Machine-learning estimates (not calculations).

Formula  Symmetry  Method  Valence-band hole effective mass [m_0]
YMg3P3  P6_3/mmc  ML-DFT-r2SCAN  0.59
DyTa3Cu2W2O16  I41/a  ML-DFT-r2SCAN  9.0
Ba2YSbS5  Pnma  ML-r2SCAN+rVV10  1.58
Si14H10Cl2O2  P-1  ML-r2SCAN+rVV10  1.42